Provenance: each value below was estimated by a machine-learned model emulating the named method, and none was calculated or measured. Some random noise has been added.

In the ML-predicted r2SCAN+rVV10 description of a film of Ta(110) on AlN(11$\bar{2}$0) with 7.5e14 S atoms per square centimetre at the interface (remark: this method failed its lab check), the work of separation after relaxation is 0.5 J m⁻².
According to ML-predicted r²SCAN, the work of adhesion (energy per area to part the interface into relaxed surfaces, leaving the impurity where the energy is lower) for Os(0001) on tetragonal zirconia-type ZrO$_{2}$(101) with 11.0 atoms/nm² of Si between them (remark: not checked against measurements) equals 1.5 J m⁻².
The entry for the Mo_Sr-Ge_Ti complex in tetragonal strontium titanium oxide (I4/mcm) records the ML-predicted HSE E_bind (isolated defects minus complex) for neutral defects as 0.18 eV.
Method: ML-predicted r²SCAN; property: segregation energy (best interface site versus semiconductor bulk, negative values favour pile-up); structure: an interstitial B atom in the interfacial region of WB$_{2}$/Si(111) (remark: an idealized interface); value: -3.66 eV.
With exchange and correlation described by ML-predicted HSE, the binding energy E_b (neutral defects, > 0 is attractive) for the complex formed by W at an interstitial site and Co at an interstitial site in alpha-Al2O3 is 1.1 eV.
Evaluating the film-substrate work of separation (including relaxation, with the impurity remaining on the surface where it is more stable) for the W(110)/HfC(001) junction incorporating 0.17 ML of H (remark: this method has passed no lab check, and failed one on pairs that react) with ML-predicted r2SCAN+rVV10 gives 3.28 J m⁻².
With exchange and correlation described by ML-predicted HSE, the complex binding energy (neutral pair from neutral constituents, energy cost of separating the pair) for H$_\text{S}$-Si$_\text{Zn}$ in zinc blende ZnS (F$\bar{4}$3m) is 3.2 eV.
For a vacancy of Ge next to Sb on Si's site in zinc-blende SiGe (F-43m, an ordered alloy), we find the ML-predicted HSE binding energy (positive if they attract) (between neutral defects) to be about 1.5 eV.
The ML-predicted HSE number for the binding energy (positive if they attract) (between neutral defects) of a pair made of oxygen in an interstitial position and a substitutional chlorine impurity at the tellurium site in zincblende ZnTe is about 2.3 eV.
Result for P_Ca-Au_Ca in fluorite CaF2, ML-predicted HSE level, binding energy (positive if they attract) (between neutral defects): 6.2 eV.
Modelling a substitutional Cl atom complexed with the Nb interstitial in diamond cubic silicon (Fd-3m) with ML-predicted HSE, one finds that the binding energy of the complex for neutral defects (isolated defects minus complex) is 2.0 eV.
Here the binding energy E_b (neutral defects, energy released on pairing) for a pair made of a substitutional nitrogen impurity at the oxygen site and a substitutional strontium impurity at the titanium site (NO–SrTi) in rutile titanium dioxide is given by ML-predicted HSE as 1.19 eV.
